formula	symmetry	functional	second-order elastic constant C$_{13}$ [GPa]
GaAg$_{3}$Cl$_{6}$	Cmc2$_{1}$	ML-r2SCAN	23
Ga$_{2}$SrTe$_{2}$S$_{6}$	P-1	ML-r2SCAN+rVV10	15
IrSr$_{4}$Te$_{5}$	Cccm	ML-r2SCAN+rVV10	24
MnLa$_{3}$O$_{6}$	P2$_{1}$/c	ML-r2SCAN	97
IrRhMn	P4/mmm	ML-r2SCAN	174
ScAs2O7	P21	ML-r2SCAN	30
Ni$_{3}$Ce$_{2}$C$_{5}$O$_{15}$Br$_{2}$	C2/m	ML-r2SCAN+U	60
Zr$_{3}$Sc	P6$_{3}$/mmc	ML-r2SCAN	51
ScO$_{4}$N	Aem2	ML-r2SCAN+rVV10	28
GaLu$_{8}$S$_{4}$	I4/m	ML-r2SCAN+rVV10	41
AgPd$_{3}$Ca$_{4}$	Pmm2	ML-r2SCAN	34
WSr$_{2}$Si$_{2}$	C2/m	ML-r2SCAN	28
ZnLi$_{4}$Te$_{4}$	I-42m	ML-r2SCAN	20
Ba$_{3}$GeP$_{4}$	Pnma	ML-r2SCAN+rVV10	26
VBa$_{4}$N$_{4}$	P-1	ML-r2SCAN	28
Al$_{3}$Rh$_{2}$Ni	P4/mmm	ML-r2SCAN	154
BeSrOTe	P3m1	ML-r2SCAN+rVV10	29
Zr3GeC2	P42/n	ML-r2SCAN	97
VTi$_{5}$Sb$_{2}$	P-4m2	ML-r2SCAN	69
Co$_{4}$V$_{2}$Ta$_{7}$B$_{10}$	P-3m1	ML-r2SCAN	152
AuCu$_{2}$Mg$_{8}$	C2/m	ML-r2SCAN	34
RuScAg$_{2}$O$_{5}$	P3m1	ML-r2SCAN	95
PtSn$_{3}$Ag$_{2}$Al$_{3}$Y$_{3}$	Cmcm	ML-r2SCAN	62
Sm$_{2}$Ge$_{2}$O$_{7}$	P1	ML-r2SCAN	90